Machine-learning estimates for known or invented materials.

[ML-r²SCAN shifted to the HSE06 gap] K2Li3AlO4 (space group C2): refractive index nc at 589 nm = 1.6
[ML-r²SCAN] U4BC2Br3 (space group P2_1/m): density of states at the Fermi energy = 0.35 per eV per atom
[ML-r²SCAN] Al6In2Sb (space group P-62m): DOS at the Fermi level (SOC included) = 0.39 per eV per atom
[ML-r²SCAN+U and HSE06] HfW7Si16O48 (space group C2): total infrared intensity = 33949 km/mol